Task: estimate the ML-DFT-r2SCAN result for the (110) face of Ac₃GaN₄ [Cm, no. 8] (from the bulk band edges).
Answer: electron affinity 1.5 eV

Q: What does ML-DFT-HSE06 give for the (201) face of HgGe₃Si₄As₂ [C2, no. 5] (from the bulk band edges)?
A: The electron affinity is 4.1 eV.

Task: estimate the ML-r²SCAN+rVV10 result for the (101̄1) face of MgSnN₂ [P3m1, no. 156] (from the bulk band edges).
Answer: electron affinity 3.4 eV

Task: estimate the ML-DFT-HSE06 result for the (100) face of Sr₂MnP₂ [Pnma, no. 62] (from the bulk band edges).
Answer: electron affinity 2.2 eV

Task: estimate the ML-r²SCAN+rVV10 result for the (010) surface of MgBeS2 [Pmn21] (from the bulk band edges).
Answer: electron affinity 2.7 eV

Q: What does ML-DFT-r2SCAN give for the (112) surface of In2Al3As5 [I-4m2] (from the bulk band edges)?
A: The electron affinity is 3.9 eV.

Q: What does ML-r²SCAN+rVV10 give for the (001) face of RbTmSiS₄ [P2₁2₁2₁, no. 19] (from the bulk band edges) (remark: 4f levels left out)?
A: The electron affinity is 0.7 eV.

Task: estimate the ML-DFT-HSE06 result for the (011̄2) face of Mg₂ScCr₃S₈ [R3̄m, no. 166] (from the bulk band edges).
Answer: electron affinity 4.0 eV